Calculated results with some random noise added

Q: What does approximate hybrid DFT (HSE06) give for the F-N pair (Fᵢ–N_C) in 4H-SiC?
A: The binding energy Eb for N_C⁺¹ + Fᵢ⁺¹ ⇌ (N_C–Fᵢ)⁺² (energy cost of separating the pair) is -0.32 eV.

Q: What does approximate hybrid DFT (HSE06) give for N on O's site next to a vacancy of O in InGaZnO4 (P2/m) (an ordered alloy) (remark: the host may rearrange around N_O–v_O(+7); N_O–v_O(+7) may not be converged; N_O(+5) may not be converged)?
A: The binding energy Eb for EF at the VBM (energy cost of separating the pair) is -1.6 eV.

Task: estimate the approximate hybrid DFT (HSE06) result for the W-Si pair (W_Hf–Si_Hf) in m-HfO₂ (remark: some electrons of Si_Hf–W_Hf(-3) may be the host's own; some electrons of Si_Hf(-2) may be the host's own).
Answer: binding energy Eb for Si_Hf⁻² + W_Hf⁻¹ ⇌ (Si_Hf–W_Hf)⁻³ (energy cost of separating the pair) -0.81 eV

Q: What does approximate hybrid DFT (HSE06) give for N on O's site next to interstitial H in HfSiO4 (I41/amd) (remark: N_O–H_i(+6) may not be converged; the host may rearrange around N_O–H_i(+6); N_O(+5) may not be converged; the host may rearrange around N_O(+5))?
A: The binding energy Eb for N_O⁺⁵ + Hᵢ⁺¹ ⇌ (N_O–Hᵢ)⁺⁶ (energy cost of separating the pair) is -0.9 eV.

Task: estimate the approximate hybrid DFT (HSE06) result for the N-C pair (Nᵢ–C_Si) in diamond cubic Si.
Answer: binding energy Eb for EF at midgap (energy cost of separating the pair) 0.74 eV

Task: estimate the approximate hybrid DFT (HSE06) result for the N-F pair (N_O–F_O) in cubic Sc₂O₃.
Answer: binding energy Eb for neutral defects (energy cost of separating the pair) 3.68 eV

Q: What does approximate hybrid DFT (HSE06) give for the Mg-Al pair (Mg_Hf–Al_Zr) in ordered Hf₀.₅Zr₀.₅O₂ (Pc, monoclinic) (ordered alloy) (remark: the host may rearrange around Al_Zr–Mg_Hf(0); Al_Zr–Mg_Hf can rearrange into a lower defect; the host may rearrange around Mg_Hf(0))?
A: The binding energy Eb for neutral defects (energy cost of separating the pair) is 1.59 eV.

Q: What does approximate hybrid DFT (HSE06) give for F on N's site next to F on N's site in wurtzite GaN (P63mc)?
A: The binding energy Eb for neutral defects (energy cost of separating the pair) is 0.91 eV.

Q: What does approximate hybrid DFT (HSE06) give for N on O's site next to N on O's site in Cu2O (Pn-3m)?
A: The binding energy Eb for neutral defects (energy cost of separating the pair) is 0.35 eV.

Q: What does approximate hybrid DFT (HSE06) give for the vacancy-B pair (v_Si–B_Ge) in zinc-blende Si₀.₅Ge₀.₅ (ordered alloy)?
A: The binding energy Eb for B_Ge⁻¹ + v_Si⁰ ⇌ (B_Ge–v_Si)⁻¹ (energy cost of separating the pair) is 0.13 eV.

Task: estimate the approximate hybrid DFT (HSE06) result for the Ti-C pair (Ti_Si–C_N) in β-Si₃N₄.
Answer: binding energy Eb for C_N⁺¹ + Ti_Si⁰ ⇌ (C_N–Ti_Si)⁺¹ (energy cost of separating the pair) -0.29 eV

Task: estimate the approximate hybrid DFT (HSE06) result for the vacancy-Cl pair (v_Te–Cl_Te) in sphalerite-type CdTe (remark: the host may rearrange around Cl_Te–v_Te(+1)).
Answer: binding energy Eb for Cl_Te⁺¹ + v_Te⁰ ⇌ (Cl_Te–v_Te)⁺¹ (energy cost of separating the pair) 0.24 eV

Task: estimate the approximate hybrid DFT (HSE06) result for the Zr-B pair (Zr_Al–B_Al) in 2H-AlN.
Answer: binding energy Eb for B_Al⁺¹ + Zr_Al⁺¹ ⇌ (B_Al–Zr_Al)⁺² (energy cost of separating the pair) -0.36 eV

Q: What does approximate hybrid DFT (HSE06) give for the Ga-F pair (Ga_Sn–F_O) in α-SnO (P4/nmm, tetragonal)?
A: The binding energy Eb for EF at midgap (energy cost of separating the pair) is 0.28 eV.

Task: estimate the approximate hybrid DFT (HSE06) result for the H-vacancy pair (Hᵢ–v_C) in diamond (C).
Answer: binding energy Eb for v_C⁰ + Hᵢ⁺¹ ⇌ (v_C–Hᵢ)⁺¹ (energy cost of separating the pair) 5.3 eV

Q: What does approximate hybrid DFT (HSE06) give for the Be-Be pair (Be_B–Be_B) in h-BN (P6₃/mmc, hexagonal)?
A: The binding energy Eb for Be_B⁻¹ + Be_B⁻¹ ⇌ (Be_B–Be_B)⁻² (energy cost of separating the pair) is -1.45 eV.

Q: What does approximate hybrid DFT (HSE06) give for the Se-Be pair (Se_P–Be_In) in zinc-blende InP (F4̄3m, cubic)?
A: The binding energy Eb for EF at the CBM (energy cost of separating the pair) is 0.46 eV.

Task: estimate the approximate hybrid DFT (HSE06) result for the vacancy-Re pair (v_W–Re_W) in tungstenite (WS₂) (P6₃/mmc, hexagonal) (remark: the donor level of Re_W is probably too deep).
Answer: binding energy Eb for neutral defects (energy cost of separating the pair) 1.8 eV

Q: What does approximate hybrid DFT (HSE06) give for the La-F pair (La_Zr–F_O) in baddeleyite (ZrO₂)?
A: The binding energy Eb for F_O⁺¹ + La_Zr⁻¹ ⇌ (F_O–La_Zr)⁰ (energy cost of separating the pair) is 0.4 eV.

Task: estimate the approximate hybrid DFT (HSE06) result for C on O's site next to Si on Al's site in alpha-Al2O3 (R-3c).
Answer: binding energy Eb for EF at midgap (energy cost of separating the pair) 1.31 eV

Task: estimate the approximate hybrid DFT (HSE06) result for the Na-B pair (Na_Mg–B_Mg) in MgO (Fm3̄m, cubic).
Answer: binding energy Eb for B_Mg⁺¹ + Na_Mg⁰ ⇌ (B_Mg–Na_Mg)⁺¹ (energy cost of separating the pair) 0.93 eV

Task: estimate the approximate hybrid DFT (HSE06) result for Sn on Zn's site next to a vacancy of O in wurtzite ZnO (P63mc).
Answer: binding energy Eb for EF at the CBM (energy cost of separating the pair) 0.81 eV

Task: estimate the approximate hybrid DFT (HSE06) result for Na on Ca's site next to Na on Ca's site in CaF2 (Fm-3m).
Answer: binding energy Eb for Na_Ca⁰ + Na_Ca⁺¹ ⇌ (Na_Ca–Na_Ca)⁺¹ (energy cost of separating the pair) 0.51 eV

Q: What does approximate hybrid DFT (HSE06) give for Hf on Ge's site next to interstitial H in α-quartz GeO2 (P3121) (remark: the host may rearrange around Hf_Ge–H_i(-1); the host may rearrange around H_i(-1))?
A: The binding energy Eb for Hf_Ge⁰ + Hᵢ⁻¹ ⇌ (Hf_Ge–Hᵢ)⁻¹ (energy cost of separating the pair) is 1.23 eV.